Values estimated by a neural network for known or invented materials (not simulated directly):

When non-crystalline Al0.67Si0.33O0.73N0.62 is calculated with ML-r²SCAN (remark: a learned potential made the glass), the total dielectric constant (electronic + ionic) is 8.8.
We ran an ML model of a learned potential on amorphous Ge14Sb26Te60 and found that its ρ is 5.85 g/cm^3.
We ran ML-r2SCAN with HSE06 band edges on Mg-site Li in rhombohedral Mg3WO6 (space group R-3, No. 148) (in the growth that favours it most) (remark: further charges may be stable) and found that its formation energy ΔE_f with the Fermi level at the center of the bandgap is 0.59 eV.
When orthorhombic LaCuHf2N4 (space group Cmcm, No. 63) is calculated with ML-r2SCANh (remark: without LO-TO splitting), the highest-frequency Γ mode without LO–TO splitting is 751 cm^-1.
We ran ML-r²SCAN on orthorhombic Ti6CuGa5 (space group Cmmm, No. 65) and found that its modulus of rigidity is 72 GPa.
When non-crystalline Hf0.55Si0.45O1.19N0.54 is calculated with ML-r²SCAN (remark: a learned potential made the glass), the total dielectric constant (electronic + ionic) is 13.5.
We ran ML-r²SCAN on orthorhombic CaAgPO4 (space group Cmcm, No. 63) and found that its bulk modulus is 105 GPa.
When monoclinic C13H16N2O9 (space group P2_1, No. 4) is calculated with ML-r2SCAN+rVV10 and HSE06, the static relative permittivity is 4.14.
When a rhombohedral Ni3Se2(01-12) contact on tetragonal SnO2(110), fit 3 is calculated with ML-r2SCAN+rVV10 with HSE06 band edges (remark: this method failed a lab check), the n-type barrier height is -0.21 eV.
When non-crystalline TeO2-Sc2O3-BaO (molar ratio 66.3:20.5:13.3) is calculated with ML-r2SCAN+rVV10 (remark: a learned potential made the glass), the ρ is 4.95 g/cm^3.
When the (110) surface of YMgCuZn (space group F-43m) is calculated with ML-RPBE, the E_vac − E_F is 3.45 eV.
When the (011) surface of monoclinic Pd3Zr4 (space group C2/m, No. 12) is calculated with ML-LDA, the E_surf is 1.95 J/m2.